Surrogate-model predictions

Pm-3m FeNi3(111) on P4/mmm NbIr(101) by ML-estimated r2SCAN+rVV10 → work of separation 4.58 J/m²